AgZn2GaS4 [I-4], (310) surface | ML-DFT-r2SCAN | γ_surf: 0.61 J/m^2